Task: estimate the ML-r2SCAN result for a dilute solid solution of indium in iron in No. 194.
Answer: dissolution energy from the elemental solute 0.93 eV

Q: What does ML-r2SCAN+rVV10 with HSE06 band edges give for monoclinic SrAl4O7 (001) with a rock-salt NaH (100) overlayer?
A: The valence band discontinuity ΔEv (positive if higher in NaH) is 1.12 eV.

Q: What does ML-r2SCAN with HSE06 band edges give for the ZnSe (001)–MnSi interface (remark: this method failed a lab check)?
A: The n-type SBH is 1.23 eV.

Task: estimate the ML-r2SCAN+rVV10 with HSE06 band edges result for orthorhombic Ca2SnO4 (010) with a tetragonal PtS (101) overlayer.
Answer: valence band discontinuity ΔEv (positive if higher in PtS) 2.19 eV

Q: What does ML-r2SCAN give for K2UO4 in I4/mmm?
A: The ε_elec from r2SCAN is 3.48.

Q: What does ML-r2SCAN give for the Nb3W3V2(13-41) surface in No. 155?
A: The r2SCAN-calculated adsorption energy E_ads for H2O is -0.91 eV.

Q: What does ML-r2SCAN+rVV10 with HSE06 band edges give for 1L PtTe2/Pd (100) (remark: this method failed a lab check)?
A: The n-type SBH is 1.01 eV.

Q: What does an ML model of the study of a defect (r2SCAN, against HSE06's band edges) give for the H_i defect in calcium metasilicate in No. 15 (remark: further charges may be stable)?
A: The ΔEf of the defect at midgap under optimal growth conditions for its formation is 1.10 eV.